# Learned estimates of DFT results

With ML-HSE, we obtain for a (10-10)-oriented BaCa₂Sb₂ surface [#164] (from the bulk band edges) an ionization energy of 3.3 eV. Calculations on amorphous Ge₀.₀₄Sb₀.₄₇Se₀.₄₉ with ML-r2SCAN with HSE06's shift (remark: a learned potential made the glass; this method failed a lab check) yield a predicted Tauc gap of 0.9 eV. With ML-r²SCAN, we obtain for a (111)-oriented Au₂SeO₄ surface [#70] (from the bulk band edges) an ionization energy of 6.0 eV. Calculations on amorphous silicon scandium oxynitride (Sc/(Si+Sc) = 0.12, N/(N+O) = 0.19) with an ML model of a learned potential yield a density of 2.5 g/cm³. With ML-r2SCAN+rVV10, we obtain for (O₂)SnBr₅ [#5] (remark: without LO-TO splitting) a highest zone-center phonon frequency of 1169 cm-1. Calculations on ZnNi6P4 [P-6m2] with ML-r²SCAN yield a bulk modulus of 186 GPa. Calculations on CaLa2In2Ge3 [R3m] with ML-r²SCAN yield a predicted band gap of 0.0 eV. With ML-r2SCAN+rVV10, we obtain for Mg(10-10)/1L-HfS₂ a unrelaxed work of separation of 0.8 J/m². With ML-r²SCAN, we obtain for MgZn₁₁Ti₂₄O₆₀ [#44] a static dielectric constant of 28. With ML-HSEsol, we obtain for cadmium germanium diarsenide [#122] a static dielectric constant of 15. Calculations on the (010) surface of Y3BiSe6 [P21/m] with ML-r2SCAN+rVV10 yield an ionization energy of 5.6 eV. Calculations on a (0001)-oriented Sc₆CO₆ surface [#166] with ML-RPBE yield an adsorption energy of N by RPBE of -0.6 eV. Calculations on indium diffusing interstitially in In₅C₃N [#186] (ion charge: 3, path: the easiest) with ML-HSE06 on a learned potential's paths yield a migration barrier of 0.6 eV. Calculations on YIr₂Sn [#194] with ML-PBEsol + spin-orbit coupling yield a phonon-limited resistivity at 300 K of 46 μΩ cm. Calculations on the (110) surface of NiRe2O8 [C2/m] (from the bulk band edges) with ML-HSE yield an ionization energy of 9.7 eV. With ML-HSE, we obtain for a (032)-oriented MgPbF₆ surface [#2] (from the bulk band edges) an ionization energy of 12.0 eV.